A fitted model's guesses for possibly hypothetical materials (not calculations):

[ML-r2SCAN + spin-orbit coupling] monoclinic RbMgPO₄ (P2₁/m): valence spin splitting coefficient α = 0.0000 eV Å
[ML-r2SCAN + spin-orbit coupling] hexagonal K₂ZrSi₃O₉ (P6₃/m): valence spin splitting coefficient α = 0.0000 eV Å
[ML-r2SCAN + spin-orbit coupling] orthorhombic CH₆ClN₂NaO₂ (Pmn2₁): valence spin splitting coefficient α = 0.0680 eV Å
[ML-r2SCAN + spin-orbit coupling] triclinic C₁₂H₈AgBr₃O₃S (P1̄): valence spin splitting coefficient α = 0.0000 eV Å
[ML-r2SCAN + spin-orbit coupling] triclinic C₄H₆CeN₃O₆ (P1̄): valence spin splitting coefficient α = 0.0000 eV Å
[ML-r2SCAN + spin-orbit coupling] monoclinic LiAg₂Sc₃S₆ (C2/m): valence spin splitting coefficient α = 0.0000 eV Å
[ML-r2SCAN + spin-orbit coupling] Ag3TeF7 (Cmc21): valence spin splitting coefficient α = 0.1344 eV Å
[ML-r2SCAN + spin-orbit coupling] orthorhombic TlH₂Cl (Pmmn): valence spin splitting coefficient α = 0.0000 eV Å
[ML-r2SCAN + spin-orbit coupling] N16H20CaO12V2 (P-1): valence spin splitting coefficient α = 0.0000 eV Å
[ML-r2SCAN + spin-orbit coupling] tetragonal FrBaP (P4/nmm): valence spin splitting coefficient α = 0.0000 eV Å
[ML-r2SCAN + spin-orbit coupling] tetragonal Tl₂Sc₂Ti₃O₁₀ (I4/mmm): valence spin splitting coefficient α = 0.0000 eV Å
[ML-r2SCAN + spin-orbit coupling] monoclinic CsRbTiAg₂S₄ (C2/m): valence spin splitting coefficient α = 0.0000 eV Å
[ML-r2SCAN + spin-orbit coupling] Fr2ThI2Cl4 (I4/mmm): valence spin splitting coefficient α = 0.0000 eV Å
[ML-r2SCAN + spin-orbit coupling] orthorhombic FrTlTiO₃ (Cmcm): valence spin splitting coefficient α = 0.0000 eV Å
[ML-r2SCAN + spin-orbit coupling] C5H5Ag2Br2NS (P21/c): valence spin splitting coefficient α = 0.0000 eV Å
[ML-r2SCAN + spin-orbit coupling] SrCuScSeS2 (Cmcm): valence spin splitting coefficient α = 0.0000 eV Å
[ML-r2SCAN + spin-orbit coupling] monoclinic C₄H₁₁VBrF₄N (P2₁/m): valence spin splitting coefficient α = 0.0000 eV Å
[ML-r2SCAN + spin-orbit coupling] CsPHSe3 (C2/m): valence spin splitting coefficient α = 0.0000 eV Å
[ML-r2SCAN + spin-orbit coupling] rhombohedral BiRhF₆ (R3̄): valence spin splitting coefficient α = 0.0000 eV Å
[ML-r2SCAN + spin-orbit coupling] monoclinic KRbCaCdF₆ (C2/c): valence spin splitting coefficient α = 0.0000 eV Å
[ML-r2SCAN + spin-orbit coupling] rhombohedral Na₂MnCl₆ (R3̄): valence spin splitting coefficient α = 0.0000 eV Å
[ML-r2SCAN + spin-orbit coupling] orthorhombic Zr₂IBr₅ (P222): valence spin splitting coefficient α = 0.0971 eV Å
[ML-r2SCAN + spin-orbit coupling] CaPb2Se3 (P-3m1): valence spin splitting coefficient α = 0.0000 eV Å
[ML-r2SCAN + spin-orbit coupling] orthorhombic InLaP₂S₆ (C222₁): valence spin splitting coefficient α = 0.0683 eV Å